Surrogate-model predictions

compound	theory	remark	result
Co2Al9 (001) (P21/c)/Dy (0001) (P63/mmc)	estimated r²SCAN+rVV10	-	work of separation per unit area 2.96 J m-2
CoGe (001) (C2/m)/BN (100) (F-43m)	estimated r²SCAN+rVV10	this method failed a lab check: work of separation	work of separation per unit area 3.02 J m-2
Ti (0001) (P63/mmc)/Zr3AlN (001) (Cmcm)	estimated r²SCAN+rVV10	-	work of separation per unit area 3.73 J m-2
Pt2B (0001) (P63/mmc)/WN (0001) (P-6m2)	estimated r²SCAN+rVV10	-	work of separation per unit area 5.28 J m-2
Cmcm TiSi2(001) on P63/mmc Mg(10-10)	estimated r²SCAN+rVV10	-	work of separation per unit area 1.69 J m-2
Cd (0001) on LiF (110) (rock salt type)	estimated r²SCAN+rVV10	this method failed a lab check: a work of adhesion's change between two substrates	interface separation energy 0.41 J m-2
Pnma Ni2Si(101) on P-3m1 SrZn2P2(0001)	estimated r²SCAN+rVV10	this method failed a lab check: work of separation	work of separation per unit area 1.77 J m-2
NbRh3 (111) (Pm-3m)/LaCuOS (001) (P4/nmm)	estimated r²SCAN+rVV10	this method failed a lab check: work of separation	work of separation per unit area 2.13 J m-2